{"formula": "Cd8Se7SO4", "sg": "R32", "case": "(10-11) surface", "xc": "ML-DFT-r2SCAN", "ionization potential [eV]": 5.70}
{"formula": "Nd2P2S6(011) surface", "sg": "No. 14", "xc": "ML-r2SCAN+rVV10", "remark": "4f levels left out", "ionization potential [eV]": 5.87}
{"formula": "BaNb2O6(11-22) surface", "sg": "No. 162", "xc": "ML-DFT-r2SCAN", "ionization potential [eV]": 7.09}
{"formula": "Li2PtO3(10-1) surface", "sg": "No. 12", "xc": "ML-DFT-r2SCAN", "ionization potential [eV]": 5.08}
{"formula": "Al2GaN3(100) surface", "sg": "No. 36", "xc": "ML-DFT-r2SCAN", "ionization potential [eV]": 6.07}
{"formula": "Ag2MgZr3Se8(0001) surface", "sg": "No. 166", "xc": "ML-DFT-r2SCAN", "ionization potential [eV]": 5.11}
{"formula": "GaGeCN(100) surface", "sg": "No. 25", "xc": "ML-r2SCAN+rVV10", "ionization potential [eV]": 5.28}
{"formula": "LaAsS3(120) surface", "sg": "No. 33", "xc": "ML-r2SCAN+rVV10", "ionization potential [eV]": 5.27}